# Approximate values from a learned model for possibly hypothetical materials (not first-principles results)

Calculations on W₃Pb in contact with amorphous ZrO₂ with ML-DFT (r2SCAN) (remark: a learned potential made the glass; this method failed a lab check) yield an effective work function (EWF) of 4.3 eV.

With ML-r2SCAN+rVV10 with HSE06 band edges, we obtain for a NbBO₄ (100) (I4₁/amd)/SiO₂ (101̄0) (P3₂21) junction a valence band lineup (NbBO₄ measured from SiO₂) of 0.7 eV.

Calculations on HgMo₂Te₄ (space group P6̄m2) with ML-r2SCAN+rVV10 yield a hole effective mass mp* of 1.2 m_e.

With ML-r2SCAN+rVV10, we obtain for AuSn (101̄0) (P6₃/mmc) on GeTe (100) (Fm3̄m), lattice match 2 (remark: this method failed a lab check) a work per unit area to separate the interface into two free surfaces of 0.7 J m-2.

With ML-r2SCAN+rVV10 with HSE06 band edges, we obtain for Ag (001) on wurtzite-type AlN (112̄0) an Ec − EF at the interface of 3.0 eV.

Calculations on Y₃Sc₉Ga₄Si₁₂ (space group I4/mmm) with ML-DFT (r2SCAN) yield an incompressibility of 94 GPa.

Calculations on the Ti₄Ni₂SbTe₂ (0001) surface (space group P6₃/mmc) with ML-DFT (r2SCAN) yield a work function φ of 4.4 eV.

With ML-DFT (r2SCAN), we obtain for Sc2CoZn (space group P4/mmm) a ħω_p of 4.3 eV.

With ML-DFT (r2SCAN), we obtain for Tm3Mg2Al2 (space group Cmmm) a modulus of rigidity of 36 GPa.

Calculations on ordered Al₀.₂₅In₀.₅Ga₀.₂₅GeSe (space group P1̄) with ML-r2SCAN+rVV10 yield a hole effective mass mp* of 0.4 m_e.

With ML-DFT (r2SCAN), we obtain for the (111) surface of Pb4Ti2Sb2O13 (space group C2221) a γ_surf of 0.9 J m-2.

With ML-r2SCAN+rVV10, we obtain for melt-quenched amorphous PbGaSiS (atomic ratio Pb:Ga:Si:S = 15:13:14:58) (remark: a learned potential made the glass) an energy of formation of -0.6 eV per atom.

Calculations on 1L-GaTe supported on ZrC (100) with ML-r2SCAN+rVV10 yield a Wad (unrelaxed) of 0.4 J m-2.

Calculations on the Tb₄IrTl (311) surface (space group F4̄3m) with ML-DFT (r2SCAN) yield a γ_surf of 1.2 J m-2.

Calculations on In in hcp Co at 500 K with ML-DFT (r2SCAN) yield a ΔG_seg (bulk → GB) of -0.6 eV.

Calculations on Ta₃W (space group Cm) with ML-DFT (r2SCAN) yield a ħω_p of 6.6 eV.

With ML-DFT (r2SCAN), we obtain for a-MoPtSi (atomic ratio Mo:Pt:Si = 64:5:31) (remark: a learned potential made the glass; the modulus is about 15% above a fully relaxed glass's) an elastic modulus of 200 GPa.

With ML-DFT (r2SCAN), we obtain for AlTaO4 (space group Pbcn) an incompressibility of 255 GPa.

Calculations on Zn on As's site in ZnAs2S4 (space group P21/c) with ML-r2SCAN+rVV10 with HSE06 band edges (remark: further charges may be stable) yield a (−1/0) defect level above the top of the valence band of 0.7 eV.

With ML-PBEsol + spin-orbit coupling, we obtain for Cu₇Sn (space group Fm3̄m) a bulk resistivity at room temperature of 6 uOhm cm.

Calculations on melt-quenched amorphous GeAsSe (atomic ratio Ge:As:Se = 10:17:73) with ML-hybrid DFT (HSE06) (remark: a learned potential made the glass) yield an estimated energy gap excluding band tails of 2.3 eV.

With ML-DFT (r2SCAN), we obtain for MoNi₄Au₂ (space group Cmmm) an estimated VBM–CBM gap of 0.0 eV.

Calculations on MgZr₂O₅ (space group Pc) with ML-DFT (r2SCAN) yield a CBM effective mass of 2.7 m_e.

With ML-hybrid DFT (HSE06), we obtain for Mg₆Ga₂O₉ (space group R3̄m) a high-frequency relative permittivity of 3.1.